Estimated by a model fitted to DFT

{"compound": "Yb(111) on Sn(100)", "method": "ML-estimated r²SCAN+rVV10", "separation work [J m-2]": 1.9}
{"compound": "P63/mmc Hf(0001) on P-6m2 WC(10-10)", "method": "ML-estimated r²SCAN+rVV10", "separation work [J m-2]": 5.7}